A fitted model's guesses for real and hypothetical materials.

Calculations on CoSi2 (111) deposited on AlAs (110) with ML-r²SCAN+rVV10 with HSE06 band edges (remark: this method failed a lab check) yield an electron barrier of 0.73 eV.
With ML-r²SCAN+rVV10 with HSE06 band edges, we obtain for NbPd3 (001) deposited on GeSb2Te4 (0001) (remark: this method failed a lab check) an electron barrier of -0.08 eV.
Calculations on Fm-3m Co2MnSn(100) on I41/a BaMoO4(001) with ML-r²SCAN+rVV10 with HSE06 band edges (remark: this method failed a lab check) yield an electron barrier of 0.91 eV.
Calculations on Au (111) deposited on RbSmS2 (0001) with ML-r²SCAN+rVV10 with HSE06 band edges (remark: this method failed a lab check; 4f levels left out) yield an electron barrier of 2.89 eV.
With ML-r²SCAN+rVV10 with HSE06 band edges, we obtain for Pnma Ir2Si(100) on R-3m RbHoS2(10-14), fit 2 (remark: this method failed a lab check; 4f levels left out) an electron barrier of 1.19 eV.
Calculations on ZrTe (10-10) deposited on Te (10-10) with ML-r²SCAN+rVV10 with HSE06 band edges (remark: this method failed a lab check) yield an electron barrier of 0.42 eV.
Calculations on NbB (010) deposited on MgMoN2 (10-12), lattice match 2 with ML-r²SCAN+rVV10 with HSE06 band edges (remark: this method failed a lab check) yield an electron barrier of 1.08 eV.
With ML-r²SCAN+rVV10 with HSE06 band edges, we obtain for P63/mmc PtSb(10-10) on R-3 MgTiO3(0001) (remark: this method failed a lab check) an electron barrier of 2.72 eV.
With ML-r²SCAN+rVV10 with HSE06 band edges, we obtain for ThTe (110) deposited on Cu3VS4 (110) (remark: this method failed a lab check) an electron barrier of 0.53 eV.
With ML-r²SCAN+rVV10 with HSE06 band edges, we obtain for ZrMo2 (111) deposited on GaS (0001) (remark: this method failed a lab check) an electron barrier of 1.16 eV.
With ML-r²SCAN+rVV10 with HSE06 band edges, we obtain for RuO2 (100) deposited on YCuS2 (001) (remark: this method failed a lab check) an electron barrier of 1.92 eV.
Calculations on Co2Si (001) deposited on Ba4As2O (001), lattice match 3 with ML-r²SCAN+rVV10 with HSE06 band edges (remark: this method failed a lab check) yield an electron barrier of 0.24 eV.